Approximate values from a learned model for possibly hypothetical materials:

## tantalum phosphorus hafnium aluminum oxide glass (P/(Ta+P+Hf+Al) = 0.17, Hf/(Ta+P+Hf+Al) = 0.09, Al/(Ta+P+Hf+Al) = 0.07)
ML-r²SCAN results
remark: a learned potential made the glass
static dielectric constant: 14

## tantalum lanthanum oxide glass (La/(Ta+La) = 0.08)
ML-r²SCAN results
remark: a learned potential made the glass
static dielectric constant: 19

## silicon germanium titanium oxide glass (Si<sub>0.7</sub>Ge<sub>0.22</sub>Ti<sub>0.08</sub>O<sub>2</sub>)
ML-r²SCAN results
remark: a learned potential made the glass
static dielectric constant: 4.5

## amorphous Al41Mg35B24 oxide
ML-r²SCAN results
remark: a learned potential made the glass
static dielectric constant: 8

## niobium titanium gallium oxide glass (Ti/(Nb+Ti+Ga) = 0.17, Ga/(Nb+Ti+Ga) = 0.11)
ML-r²SCAN results
remark: a learned potential made the glass
static dielectric constant: 23

## amorphous Sn63Ge18Nb15Si4 oxide
ML-r²SCAN results
remark: a learned potential made the glass
static dielectric constant: 14

## Ge–Sb–S glass (47 at.% Ge, 7 at.% Sb and 46 at.% S)
ML-r²SCAN results
remark: a learned potential made the glass
static dielectric constant: 20

## amorphous Si44B41Ca15 oxide
ML-r²SCAN results
remark: a learned potential made the glass
static dielectric constant: 5.1

## amorphous Al66Zr24La10 oxide
ML-r²SCAN results
remark: a learned potential made the glass
static dielectric constant: 14

## hafnium lutetium tin tantalum oxide glass (Lu/(Hf+Lu+Sn+Ta) = 0.15, Sn/(Hf+Lu+Sn+Ta) = 0.1, Ta/(Hf+Lu+Sn+Ta) = 0.05)
ML-r²SCAN results
remark: a learned potential made the glass
static dielectric constant: 18

## amorphous Si49La45Ta6 oxide
ML-r²SCAN results
remark: a learned potential made the glass
static dielectric constant: 14

## Ge–Sb–Se glass (8 at.% Ge, 22 at.% Sb and 70 at.% Se)
ML-r²SCAN results
remark: a learned potential made the glass
static dielectric constant: 17

## amorphous As40Ge27Te33
ML-r²SCAN results
remark: a learned potential made the glass
static dielectric constant: 21

## NbZrON glass (16.7 at.% Nb, 15.4 at.% Zr, 59.1 at.% O and 8.8 at.% N)
ML-r²SCAN results
remark: a learned potential made the glass
static dielectric constant: 26

## lanthanum niobium oxide glass (Nb/(La+Nb) = 0.16)
ML-r²SCAN results
remark: a learned potential made the glass
static dielectric constant: 26

## amorphous Sn77Ge17W6 oxide
ML-r²SCAN results
remark: a learned potential made the glass
static dielectric constant: 14

## titanium silicon tantalum aluminum oxide glass (Si/(Ti+Si+Ta+Al) = 0.36, Ta/(Ti+Si+Ta+Al) = 0.12, Al/(Ti+Si+Ta+Al) = 0.1)
ML-r²SCAN results
remark: a learned potential made the glass
static dielectric constant: 11

## InON glass (48 at.% In, 12 at.% O and 40 at.% N)
ML-r²SCAN results
remark: a learned potential made the glass
static dielectric constant: 20

## zirconium tellurium indium germanium oxide glass (Te/(Zr+Te+In+Ge) = 0.31, In/(Zr+Te+In+Ge) = 0.19, Ge/(Zr+Te+In+Ge) = 0.15)
ML-r²SCAN results
remark: a learned potential made the glass
static dielectric constant: 17

## germanium tin oxide glass (Ge<sub>0.75</sub>Sn<sub>0.25</sub>O<sub>2</sub>)
ML-r²SCAN results
remark: a learned potential made the glass
static dielectric constant: 8

## aluminum titanium silicon oxide glass (Ti/(Al+Ti+Si) = 0.36, Si/(Al+Ti+Si) = 0.22)
ML-r²SCAN results
remark: a learned potential made the glass
static dielectric constant: 11

## amorphous Hf54Na26Fe20 oxide
ML-r²SCAN results
remark: a learned potential made the glass
static dielectric constant: 16

## Sn–Te–S glass (21 at.% Sn, 34 at.% Te and 45 at.% S)
ML-r²SCAN results
remark: a learned potential made the glass
static dielectric constant: 19

## aluminum magnesium silicon boron oxide glass (Mg/(Al+Mg+Si+B) = 0.17, Si/(Al+Mg+Si+B) = 0.1, B/(Al+Mg+Si+B) = 0.09)
ML-r²SCAN results
remark: a learned potential made the glass
static dielectric constant: 8

## hafnium titanium indium oxide glass (Ti/(Hf+Ti+In) = 0.31, In/(Hf+Ti+In) = 0.18)
ML-r²SCAN results
remark: a learned potential made the glass
static dielectric constant: 21

## Sn–Si–Te glass (48 at.% Sn, 19 at.% Si and 33 at.% Te)
ML-r²SCAN results
remark: a learned potential made the glass
static dielectric constant: 28

## amorphous Sn41Ga34Sb25 oxide
ML-r²SCAN results
remark: a learned potential made the glass
static dielectric constant: 14

## bismuth silicon tantalum oxide glass (Si/(Bi+Si+Ta) = 0.13, Ta/(Bi+Si+Ta) = 0.13)
ML-r²SCAN results
remark: a learned potential made the glass
static dielectric constant: 25

## aluminum silicon hafnium oxide glass (Si/(Al+Si+Hf) = 0.2, Hf/(Al+Si+Hf) = 0.08)
ML-r²SCAN results
remark: a learned potential made the glass
static dielectric constant: 8

## Ge–Sb–Te–S glass (23 at.% Ge, 7 at.% Sb, 23 at.% Te and 47 at.% S)
ML-r²SCAN results
remark: a learned potential made the glass
static dielectric constant: 12

## bismuth titanium tellurium tungsten oxide glass (Ti/(Bi+Ti+Te+W) = 0.29, Te/(Bi+Ti+Te+W) = 0.2, W/(Bi+Ti+Te+W) = 0.19)
ML-r²SCAN results
remark: a learned potential made the glass
static dielectric constant: 24

## amorphous Hf50Sc31B19 oxide
ML-r²SCAN results
remark: a learned potential made the glass
static dielectric constant: 17